Every entry in this file is a machine-learned estimate of what the listed functional would return, not a calculated or measured result. Some random noise has been added.

For the film-substrate work of separation (including relaxation, with the impurity remaining on the surface where it is more stable) for orthorhombic perovskite-structured LaScO3(010) covered first with 8.2 atoms/nm² of N and then with Ti(0001) (remark: not checked against measurements), the ML-estimated r2SCAN meta-GGA value is 2.2 J/m^2.
Note on an interface holding an amount of S equivalent to 0.25 ML between Rh(111) and rock salt-structured VN(001) (remark: not checked against measurements): relaxed work of separation (impurity left on the energetically preferred surface) with ML-estimated r2SCAN meta-GGA is about 0.74 J/m^2.
This section concerns the interface between Al(111) and HfO2(101) (tetragonal zirconia type) containing 1.1e15 atoms/cm² of S (remark: not checked against measurements), whose work of separation (relaxed separated slabs minus the joined interface, per unit area, with the impurity on its preferred side) in ML-estimated r2SCAN meta-GGA is 0.8 J/m^2.
The ML-estimated r2SCAN meta-GGA relaxed film-substrate work of separation for the Cu(111)/orthorhombic perovskite-structured LaScO3(100) interface with an amount of O equivalent to 0.46 ML (remark: not checked against measurements) is 1.5 J/m^2.
Entry for S-ended 211 MAX-structured Ti2SC(0001) covered first with an amount of O equivalent to 0.83 ML and then with W(110) (remark: this method has passed no lab check, and failed one on pairs that react): ML-estimated r2SCAN+rVV10 interfacial work of separation (both surfaces relaxed, impurity retained by the one that binds it more strongly) = 0.4 J/m^2.
For HfO2(001) (tetragonal zirconia type) covered first with 0.44 ML of O and then with Mo(110) (remark: this method failed a lab check: a work of adhesion's change between two substrates), we find the ML-estimated r2SCAN+rVV10 relaxed film-substrate work of separation to be 2.2 J/m^2.
For an interface holding 2.1e14 atoms/cm² of Mn between RuAl(110) and HfO2(111) (baddeleyite type) (remark: this method failed a lab check: a work of adhesion's change between two substrates), we find the ML-estimated r2SCAN+rVV10 relaxed separation work (lower of the values for leaving the impurity on the film or on the substrate) to be 1.5 J/m^2.
The ML-estimated r2SCAN+rVV10 value of the interfacial work of separation (both surfaces relaxed, impurity retained by the one that binds it more strongly) for an interface holding 0.86 ML of Zr between Nb(110) and rock salt-structured HfN(110) (remark: this method has passed no lab check, and failed one on pairs that react) is 3.3 J/m^2.
Applied to the Pd(001)/HfO2(210) (polar orthorhombic hafnia type) interface with an amount of B equivalent to 0.81 ML (remark: this method failed a lab check: a work of adhesion's change between two substrates), ML-estimated r2SCAN+rVV10 gives the relaxed work of separation (impurity left on the energetically preferred surface) as about 1.77 J/m^2.
The relaxed work of separation that ML-estimated r2SCAN+rVV10 assigns to NiAl(110) in contact with rhenium diboride-structured ReB2(11-20) across an interface containing O at 13.4 atoms per nm² (remark: this method has passed no lab check, and failed one on pairs that react) is about 2.0 J/m^2.
With the ML-estimated r2SCAN+rVV10 functional, the film-substrate work of separation (including relaxation, with the impurity remaining on the surface where it is more stable) for the Nb(110)/A-type sesquioxide-structured La2O3(0001) interface after the addition of Cl at an areal density of 4.3 nm^-2 (remark: this method failed a lab check: a work of adhesion's change between two substrates) works out to about 0.94 J/m^2.
